A fitted model's guesses for known or invented materials:

[ML-r2SCAN+rVV10] Si₈₉N₁₁ glass (density 2.433 g/cm³) (remark: a learned potential made the glass): ΔE_form = 0.08 eV per atom
[ML-r2SCAN+rVV10] Bi₅₃Si₂₁As₂₆ glass (remark: a learned potential made the glass): ΔE_form = 0.06 eV per atom
[ML-r2SCAN+rVV10] 28.4In₂O₃-36.9HfO₂-13.5Al₂O₃-21.3GeO₂ glass (mol%) (remark: a learned potential made the glass): ΔE_form = -2.57 eV per atom
[ML-r2SCAN+rVV10] 62Al₂O₃-28Bi₂O₃-10Ta₂O₅ glass (mol%) (remark: a learned potential made the glass): ΔE_form = -2.68 eV per atom
[ML-r2SCAN meta-GGA] amorphous Mo42N20W23Fe15 (remark: a learned potential made the glass): ΔE_form = 0.11 eV per atom
[ML-r2SCAN+rVV10] Si₀.₆₅La₀.₃Al₀.₀₅O₁.₆₆₆N₀.₁₀₆ glass (remark: a learned potential made the glass): ΔE_form = -3.12 eV per atom
[ML-r2SCAN+rVV10] 33.8Ga₂O₃-46.2ZnO-20Na₂O glass (mol%) (remark: a learned potential made the glass): ΔE_form = -1.86 eV per atom
[ML-r2SCAN+rVV10] 51.5In₂O₃·33.3ZnO·15.2SnO₂ glass (remark: a learned potential made the glass): ΔE_form = -1.73 eV per atom
[ML-r2SCAN+rVV10] amorphous Zr74Si26 oxynitride with 58% N (remark: a learned potential made the glass): ΔE_form = -2.30 eV per atom
[ML-r2SCAN+rVV10] amorphous Hf62Si33Ti5 oxide (remark: a learned potential made the glass): ΔE_form = -3.42 eV per atom
[ML-r2SCAN+rVV10] Si₀.₄₃B₀.₄₃Mg₀.₁₄O₁.₁₁₆N₀.₃₅₂ glass (remark: a learned potential made the glass): ΔE_form = -2.30 eV per atom
[ML-r2SCAN+rVV10] Ga₀.₉₅P₀.₀₅O₀.₈₇₄N₀.₄₅ glass (remark: a learned potential made the glass): ΔE_form = -1.51 eV per atom
[ML-r2SCAN+rVV10] 80.4TiO₂-8.7Y₂O₃-10.9SiO₂ glass (mol%) (remark: a learned potential made the glass): ΔE_form = -3.38 eV per atom
[ML-r2SCAN+rVV10] amorphous Hf59Si27Co14 oxynitride with 23% N (remark: a learned potential made the glass): ΔE_form = -2.85 eV per atom
[ML-r2SCAN+rVV10] amorphous C76H24 at 1.817 g/cm³ (remark: a learned potential made the glass): ΔE_form = 0.32 eV per atom
[ML-r2SCAN+rVV10] amorphous B72Si28 oxide (remark: a learned potential made the glass): ΔE_form = -2.66 eV per atom